Estimated by a model fitted to DFT

Q: What does ML-estimated HSE06 give for a defect pair of carbon substituting for titanium and the fluorine interstitial (C_Ti–F_i) in rutile TiO2 (space group P4_2/mnm, no. 136)?
A: The pair binding energy (energy cost of separating the pair) for C_Ti¹⁺ + F_i⁰ → (C_Ti-F_i)¹⁺ is 0.78 eV.